Estimated by a model fitted to DFT

compound & method & remark & result \\
\hline
tetragonal Ni$_{3}$P(110)/L12 Ni$_{3}$Si(110) & surrogate r2SCAN+rVV10 & - & work per unit area to separate the interface into two free surfaces 3.64 J/m² \\
K(110) on anti-rutile-structured Ti$_{2}$N(110) & surrogate r2SCAN+rVV10 & this method has passed no lab check, and failed one on pairs that react & reversible work per unit area to separate the interface into two free surfaces 1.01 J/m² \\
cubic Laves phase HfMo$_{2}$(100)/tetragonal NbAs(001) & surrogate r2SCAN+rVV10 & - & work per unit area to separate the interface into two free surfaces 4.74 J/m² \\
trigonal SiTe$_{2}$(0001)/hexagonal ZnO(0001)A & surrogate r2SCAN+rVV10 & this method failed a lab check: work of separation & work per unit area to separate the interface into two free surfaces 0.77 J/m² \\
tetragonal Mo$_{5}$Si$_{3}$(100)/α-Th(100) & surrogate r2SCAN+rVV10 & - & work per unit area to separate the interface into two free surfaces 3.39 J/m² \\
D03 LaMg$_{3}$(100)/C15 YRh$_{2}$(100) & surrogate r2SCAN+rVV10 & - & work per unit area to separate the interface into two free surfaces 3.33 J/m² \\
hexagonal Nb$_{2}$GaC(10-10)/tetragonal Mo$_{5}$Si$_{3}$(110) & surrogate r2SCAN+rVV10 & - & work per unit area to separate the interface into two free surfaces 2.87 J/m² \\
cubic VH$_{2}$(111)/rhombohedral CaGa$_{2}$As$_{2}$(10-14) & surrogate r2SCAN+rVV10 & this method failed a lab check: work of separation & work per unit area to separate the interface into two free surfaces 0.84 J/m² \\
tetragonal VNi$_{3}$(001)/SiO$_{2}$(001) (P4$_{1}$2$_{1}$2) & surrogate r2SCAN+rVV10 & this method failed a lab check: work of separation & work per unit area to separate the interface into two free surfaces 3.37 J/m² \\
P63mc CdS(11-20) on F-43m BeTe(110) & surrogate r2SCAN+rVV10 & - & work per unit area to separate the interface into two free surfaces 0.39 J/m² \\
hexagonal LaZn$_{5}$(11-21)/tetragonal CrO$_{2}$(110) & surrogate r2SCAN+rVV10 & - & work per unit area to separate the interface into two free surfaces 2.35 J/m² \\
Pnma PdGe(011) on Fm-3m Pd(100) & surrogate r2SCAN+rVV10 & - & work per unit area to separate the interface into two free surfaces 3.43 J/m² \\
cubic Mo$_{3}$Si(100)/monoclinic TaAs$_{2}$(10-1) & surrogate r2SCAN+rVV10 & - & work per unit area to separate the interface into two free surfaces 2.88 J/m² \\
orthorhombic Co$_{2}$Si(100)/rhombohedral Ni$_{3}$C(11-23) & surrogate r2SCAN+rVV10 & - & work per unit area to separate the interface into two free surfaces 4.3 J/m² \\
P21/m HfS3(001) on Fm-3m Na2S(110) & surrogate r2SCAN+rVV10 & - & work per unit area to separate the interface into two free surfaces 0.31 J/m² \\
Cmcm ZrTe5(010) on R-3m NaErS2(10-11) & surrogate r2SCAN+rVV10 & this method failed a lab check: work of separation & work per unit area to separate the interface into two free surfaces 0.36 J/m² \\
R-3m Ti5Al2C3(0001) on R-3m NaRhO2(0001) & surrogate r2SCAN+rVV10 & this method failed a lab check: work of separation & work per unit area to separate the interface into two free surfaces 0.91 J/m² \\
Pm-3m Cu3Au(110) on Fd-3m LaRu2(110) & surrogate r2SCAN+rVV10 & - & work per unit area to separate the interface into two free surfaces 3.53 J/m² \\
Pm-3n V3Sb(111) on R-3 CrGeTe3(0001) & surrogate r2SCAN+rVV10 & this method failed a lab check: work of separation & work per unit area to separate the interface into two free surfaces 2.2 J/m² \\
P-6m2 WN(10-10) on I-4 Ni3P(110) & surrogate r2SCAN+rVV10 & - & work per unit area to separate the interface into two free surfaces 1.52 J/m² \\
Al$_{3}$Sc(111) on rutile-structured OsO$_{2}$(101) & surrogate r2SCAN+rVV10 & this method has passed no lab check, and failed one on pairs that react & reversible work per unit area to separate the interface into two free surfaces 3.56 J/m² \\
Pm-3m NiAl(110) on P63/mmc CaIn2P2(0001) & surrogate r2SCAN+rVV10 & this method failed a lab check: work of separation & work per unit area to separate the interface into two free surfaces 2.05 J/m² \\
orthorhombic Pt$_{3}$Ge$_{2}$(001)/cubic YH$_{2}$(111) & surrogate r2SCAN+rVV10 & - & work per unit area to separate the interface into two free surfaces 1.81 J/m² \\
Rh(111) on Co2Si-structured Ni$_{2}$Si(210) & surrogate r2SCAN+rVV10 & this method has passed no lab check, and failed one on pairs that react & reversible work per unit area to separate the interface into two free surfaces 4.42 J/m² \\